Learned estimates of DFT results for real and hypothetical materials (not first-principles results).

With ML-r²SCAN, we obtain for CoN (cobalt mononitride) (space group P$\bar{6}$m2) a mean linear thermal expansion at 300 K of 7.6 ppm/K.

With an ML model of a dielectric-dependent hybrid + spin-orbit coupling, we obtain for the Pb$_{0.5}$Sr$_{0.5}$ZrO$_{3}$/PbTiO$_{3}$ heterojunction, coherently strained to (001)-oriented CaZrO$_{3}$ (remark: this method failed a lab check) a hole barrier from the first layer into the second of -0.15 eV.